According to an ML model of a dielectric-dependent hybrid + SOC, a KTaO3/BiAlO3 heterostructure, coherently strained to (001)-oriented LSAT (remark: this method failed a lab check) has a VBO (KTaO3 relative to BiAlO3) of -0.73 eV.

According to ML-r2SCAN meta-GGA, zinc diarsenide [#64] (at 300 K) has a lattice thermal conductivity κ_pure of isotopically pure material of 2.37 W/(m K).

According to ML-r2SCAN meta-GGA, a neutral missing selenium atom in TiMgLi2Se4 [#91] (Se-rich) has a formation energy E_f of 2.61 eV.

At the ML-r²SCAN+rVV10 level, W2B(101) covered by Ir(001) (remark: this method failed a lab check) shows a W_sep of 6.01 J m-2.